Surrogate-model predictions

[estimated HSE06] wurtzite GaN, nearest-neighbor Be_i–O_i pair: binding energy (positive if they attract) (Be_i(+2) + O_i(0) → Be_i–O_i(+2)) = 0.81 eV
[ML-estimated HSE06] beta-SiC, nearest-neighbor Be_Si–Cl_C pair: binding energy (positive if they attract) (Fermi level at the conduction band's bottom) = 3.13 eV
[surrogate HSE06] zincblende GaAs (F-43m), nearest-neighbor Hf_Ga–Cr_i pair: binding energy (positive if they attract) (Fermi level at the valence band's top) = -0.26 eV
[ML-predicted HSE06] baddeleyite-type HfO2, nearest-neighbor Si_Hf–K_i pair: binding energy (positive if they attract) (between neutral defects) = 1.93 eV
[ML-predicted HSE06] alpha-quartz SiO2 (P3_221), nearest-neighbor Ge_Si–Se_O pair: binding energy (positive if they attract) (Fermi level at the conduction band's bottom) = 1.68 eV
[ML-HSE06] α-Al2O3 (R-3c), Ca on Al's site next to P on Al's site: binding energy (positive if they attract) (Fermi level at the valence band's top) = -0.19 eV
[ML-predicted HSE06] C (Fd-3m), nearest-neighbor Be_C–Be_C pair: binding energy (positive if they attract) (Be_C(-2) + Be_C(-1) → Be_C–Be_C(-3)) = -1.48 eV
[ML-estimated HSE06] B1 MgO, nearest-neighbor C_Mg–Sc_Mg pair: binding energy (positive if they attract) (C_Mg(-1) + Sc_Mg(+1) → C_Mg–Sc_Mg(0)) = 1.08 eV
[ML-estimated HSE06] c-In2O3, nearest-neighbor B_In–Hf_In pair: binding energy (positive if they attract) (between neutral defects) = 0.18 eV
[ML-HSE06] zincblende InP (F-43m), nearest-neighbor Sb_In–Si_In pair: binding energy (positive if they attract) (Sb_In(+2) + Si_In(+1) → Sb_In–Si_In(+3)) = -0.53 eV
[surrogate HSE06] HfZrO4 (Pc), nearest-neighbor Ta_Hf–F_i pair, ordered alloy structure: binding energy (positive if they attract) (Ta_Hf(0) + F_i(-1) → Ta_Hf–F_i(-1)) = 0.14 eV
[ML-estimated HSE06] rutile (TiO2), nearest-neighbor B_Ti–F_i pair: binding energy (positive if they attract) (between neutral defects) = 1.07 eV
[ML-predicted HSE06] wurtzite AlN, nearest-neighbor Zr_Al–Co_i pair: binding energy (positive if they attract) (Fermi level at the conduction band's bottom) = 1.02 eV
[surrogate HSE06] diamond cubic Si (Fd-3m), Te on Si's site next to interstitial Co: binding energy (positive if they attract) (Te_Si(+2) + Co_i(+1) → Te_Si–Co_i(+3)) = -0.83 eV
[surrogate HSE06] BN (F-43m), Cl on N's site next to Na on B's site: binding energy (positive if they attract) (Cl_N(+1) + Na_B(-2) → Cl_N–Na_B(-1)) = 2.8 eV
[ML-predicted HSE06] cubic Sc2O3 (Ia-3), Al on Sc's site next to Y on Sc's site: binding energy (positive if they attract) (between neutral defects) = 0.2 eV
[ML-estimated HSE06] 2H-MoS2 (P6_3/mmc), nearest-neighbor Si_Mo–Ti_Mo pair: binding energy (positive if they attract) (Fermi level at mid-gap) = -0.02 eV
[ML-predicted HSE06] monoclinic ZrO2, nearest-neighbor La_Zr–O_i pair: binding energy (positive if they attract) (La_Zr(-1) + O_i(0) → La_Zr–O_i(-1)) = 0.49 eV